Q: What does ML-r2SCAN+rVV10 give for barium lanthanum selenide (BaLa3Se4) (P63/mmc)?
A: The cohesive energy E_c is 5.47 eV per atom.

Task: estimate the ML-DFT-r2SCAN result for ErMoO4F (P21/c).
Answer: total infrared absorption intensity 5132 km/mol

Q: What does ML-DFT-r2SCAN give for Ti2Co2CuW9 intermetallic (P-42m)?
A: The L* (CIELAB colour) is 80.9.

Q: What does ML-r2SCAN+rVV10 give for CuAuGa2Te2O2 (C2)?
A: The cohesive energy E_c is 3.88 eV per atom.

Task: estimate the ML-DFT-r2SCAN result for NiTi3Sn2C2 (P3m1).
Answer: Fermi-level density of states 0.463 per eV per atom

Q: What does ML-DFT-r2SCAN give for palladium tin antimonide (Pd6SnSb) (P4/mmm)?
A: The elastic tensor component C44 is 59.8 GPa.

Task: estimate the ML-r2SCAN+rVV10 with HSE06 band edges result for a Pmn21 WTe2(001)/Fm-3m CdF2(111) Schottky contact (remark: this method failed a lab check).
Answer: p-SBH 4.54 eV

Task: estimate the ML-DFT-r2SCAN result for Ti5V9ZnRe4 intermetallic (Pmmn).
Answer: absolute DOS spin polarization at E_F 0.4 %

Task: estimate the ML-r2SCAN+rVV10 result for ScMg3Bi3 (P63/m).
Answer: conduction-band effective mass along c 0.70 m0

Task: estimate the ML-DFT-HSE06 result for Li6Hg3Ge3Te2Se4S6 (C2).
Answer: estimated band gap with SOC 2.15 eV

Q: What does ML-r2SCAN+rVV10 give for Ba2TeF2 (I4/mmm)?
A: The estimated minimum direct band gap with spin-orbit coupling is 2.60 eV.

Q: What does ML-DFT-r2SCAN give for YAl4 intermetallic (I4/mmm)?
A: The ⟨ω_ph⟩ is 219 1/cm.

Q: What does ML-r2SCAN+rVV10 give for the (10-1) surface plane of K2CO3 (C2/c)?
A: The average surface stress (f_xx + f_yy)/2 (positive in tension) is 0.24 N/m.

Task: estimate the ML-DFT-HSE06 result for Hf2H4Os2C5O10 (P2/m).
Answer: estimated minimum direct band gap with spin-orbit coupling 3.15 eV

Q: What does ML-DFT-r2SCAN give for lanthanum thorium oxide (La4Th3O12) (P1)?
A: The Pugh's ratio B/G is 2.48.

Task: estimate the ML-HSEsol result for Ca8NbSi15O40 (Cm).
Answer: mass per unit volume 3.39 g/cc

Q: What does ML-DFT-r2SCAN give for Mg6AgSc5 intermetallic (Cmmm)?
A: The electronic density of states at the Fermi level N(E_F) is 0.75 per eV per atom.

Task: estimate the ML-r2SCAN+U shifted to the HSE06 gap result for CaGd4Mg7V3O17 (R3m).
Answer: n (E ∥ c, λ = 589 nm) 2.07

Task: estimate the ML-DFT-r2SCAN result for Ba2PoS3 (P-3m1) (at 300 K).
Answer: polycrystalline lattice thermal conductivity (100 nm grain size) 1.24 W/mK

Q: What does ML-r2SCAN+rVV10 give for CdSiAsP (Cc)?
A: The F_vib(200 K) is 22.4 meV/atom.

Task: estimate the ML-DFT-r2SCAN result for indium carbide (In4C) (P1).
Answer: Debye-averaged speed of sound 1.73 km/s

Task: estimate the ML-DFT-r2SCAN result for AlRe4Os8Ru3 intermetallic (Cmmm).
Answer: interband contribution to ε_2 at 3 eV 29.6

Task: estimate the ML-DFT-r2SCAN result for Nb12RhGe3 (Fm-3).
Answer: interband contribution to ε_2 at 1.5 eV 45.5

Q: What does ML-r2SCAN shifted to the HSE06 gap give for calcium hafnium nitride (Ca7HfN6) (Pbcn)?
A: The photon energy at which the direct absorption coefficient reaches 10 μm⁻¹ is 3.47 eV.

Task: estimate the ML-DFT-r2SCAN result for Pr3Fe7As6Rh7 (P4/mmm).
Answer: shear wave velocity 2.54 km/s

Q: What does ML-r2SCAN+rVV10 give for the (103) surface plane of calcium barium selenide (Ca2BaSe3) (Immm)?
A: The average surface stress (f_xx + f_yy)/2 (positive in tension) is 0.86 N/m.

Q: What does ML-r2SCAN+rVV10 shifted to the HSE06 gap give for Ba28SrAl2P14O11 (Cmm2)?
A: The photon energy at which the direct absorption coefficient reaches 10 μm⁻¹ is 2.44 eV.

Task: estimate the ML-vdW-DF-cx result for Y10Al2Si2Sn4Te9 (P-3m1).
Answer: mass per unit volume 5.72 g/cc

Task: estimate the ML-DFT-r2SCAN result for Sc5TiGa6 (C2/m).
Answer: ρλ along the worst axis 28.7 ×10⁻¹⁶ Ω m²

Q: What does ML-r2SCAN + spin-orbit coupling give for hafnium selenide (HfSe3) (P21/m)?
A: The r2SCAN gap with SOC is 0.42 eV.

Task: estimate the ML-r2SCAN+rVV10 result for NiBr6I2 (C2/m).
Answer: estimated minimum direct band gap with spin-orbit coupling 0.65 eV

Q: What does ML-DFT-r2SCAN give for lanthanum zinc germanide (LaZn3Ge) (Cmcm)?
A: The L* (CIELAB colour) is 78.3.